Surrogate-model predictions for materials that may not exist (not calculations):

With ML-r2SCAN shifted to the HSE06 gap, we obtain for CsNaPtF6 (P312, No. 149) an Abbe value of 56.
Calculations on TaAgSn (P3_212, No. 153) with ML-r2SCAN meta-GGA yield a light transmittance τv of a 10 nm layer of 21 %.
Calculations on Cu3P2O8 (P-1, No. 2) with ML-r2SCAN shifted to the HSE06 gap yield a lowest photon energy with direct absorption coefficient α_dir ≥ 10 μm⁻¹ of 3.9 eV.
With ML-r2SCAN meta-GGA, we obtain for Sc2In2Ge4Ga (I4/mmm) an ε2^inter(1.25 eV) of 50.
Calculations on Ta2CuMo2Rh3 (P4/mmm, No. 123) with ML-r2SCAN meta-GGA yield a N(EF) of 0.56 per eV per atom.
With ML-r2SCAN+U, we obtain for ScFe2PO6 (R3) a mh* (∥ c) of 20 m_0.
With ML-r2SCAN+rVV10, we obtain for Ca3GeSe4 (Cmmm, No. 65) a transverse sound velocity of 2.9 km s⁻¹.
Calculations on the (10-1) surface of CsPrSiS4 (P21) with ML-r2SCAN+rVV10 yield an azimuthally averaged tensile surface stress of 0.1 N/m.